Within ML-r2SCAN+rVV10 with HSE06 band edges, the rhombohedral NaScO2(0001)/cubic gallium nitride (111)A heterojunction is found to have a conduction band lineup (NaScO2 measured from GaN) of 1.46 eV. Within ML-r2SCAN+rVV10 with HSE06 band edges, the orthorhombic potassium niobate (100)/trigonal BaMg2As2(0001) heterojunction, coincidence cell 2 is found to have a conduction band lineup (KNbO3 measured from BaMg2As2) of -1.62 eV. Within ML-r2SCAN+rVV10 with HSE06 band edges, the hexagonal beryllium oxide (10-10)/titanium dioxide (100) [P42/mnm] heterojunction is found to have a conduction band lineup (BeO measured from TiO2) of 5.74 eV. the monoclinic ScAl3N4(010) [wurtzite (11-20)]/tetragonal copper gallium sulfide (103) heterojunction was studied in ML-r2SCAN+rVV10 with HSE06 band edges, where its conduction band lineup (ScAl3N4 measured from CuGaS2) equals 1.38 eV. the orthorhombic CsCuO(110)/trigonal hafnium disulfide (0001) heterojunction was studied in ML-r2SCAN+rVV10 with HSE06 band edges, where its conduction band lineup (CsCuO measured from HfS2) equals 1.41 eV. Fm-3m MgO(100) on P-3m1 Ba3MgNb2O9(01-11), fit 3 was studied in ML-r2SCAN+rVV10 with HSE06 band edges, where its conduction band lineup (MgO measured from Ba3MgNb2O9) equals 2.91 eV. the orthorhombic strontium zinc oxide (001)/indium monoselenide (0001) [P-6m2] heterojunction was studied in ML-r2SCAN+rVV10 with HSE06 band edges, where its conduction band lineup (SrZnO2 measured from InSe) equals 2.09 eV. Pnma Li3PO4(110) on P3121 GeO2(10-10) was studied in ML-r2SCAN+rVV10 with HSE06 band edges, where its conduction band lineup (Li3PO4 measured from GeO2) equals 3.20 eV.